Calculated results with some random noise added

monoclinic HfO2 in P21/c, Ba-on-Hf substitution immediately neighbouring an interstitial F atom by approximate HSE06 (remark: Ba_Hf–F_i can rearrange into a lower defect; F_i can rearrange into a lower defect) → fixed-charge binding energy (q = -3) 0.27 eV
zinc-blende GaAs, oxygen at an arsenic site paired with a Te_As substitution by approximate HSE06 → defect-pair binding energy for O_As(+1) + Te_As(+1) → O_As–Te_As(+2) -0.27 eV
2H-AlN, Zn occupying one Al site and Si on the Al sublattice on neighbouring sites by approximate HSE06 → binding energy (positive if they attract) (Si_Al(+1) + Zn_Al(-1) → Si_Al–Zn_Al(0)) 1.15 eV
wurtzite GaN, nearest-neighbour configuration of a single F interstitial and Fe substituting for Ga by approximate HSE06 (remark: Fe_Ga–F_i can rearrange into a lower defect; F_i can rearrange into a lower defect) → Fermi-level-dependent binding energy at the conduction band's bottom 0.11 eV
alpha-Al2O3 in R-3c, C on O's site next to F on O's site by approximate HSE06 → neutral complex dissociation energy 5.23 eV
cubic Y2O3 in Ia-3, complex of Si substituting for Y and Si on the Y site by approximate HSE06 → pair binding energy for a Fermi level at mid-gap 0.51 eV
anatase TiO2, Al on the Ti site paired with an Y_Ti substitution by approximate HSE06 → equilibrium binding energy at mid-gap -0.29 eV
bulk 2H-WS2, single Re atom replacing W and the N_S substitutional defect on neighbouring sites by approximate HSE06 (remark: the donor level of Re_W is probably too deep) → Fermi-level-dependent binding energy at the valence band's top 0.12 eV
4H-SiC, Ge occupying one Si site next to a single C interstitial by approximate HSE06 → binding energy at E_F = the conduction band's bottom -0.29 eV
HfZrO4 in Pc, Al_Hf substitutional defect adjacent to La substituting for Hf, an ordered alloy by approximate HSE06 → defect-pair binding energy for Al_Hf(-1) + La_Hf(-1) → Al_Hf–La_Hf(-2) -0.01 eV
zinc-blende GaP, N on the P site next to a N_P substitution by approximate HSE06 → complex binding energy for total charge 0 0.21 eV
β-Si3N4, nearest-neighbour configuration of the Si-on-N substitution and Hf occupying one Si site by approximate HSE06 (remark: some electrons of Hf_Si–Si_N(-3) may be the host's own; some electrons of Hf_Si(-2) may be the host's own) → energy released by the reaction Hf_Si(-2) + Si_N(-1) → Hf_Si–Si_N(-3) -0.6 eV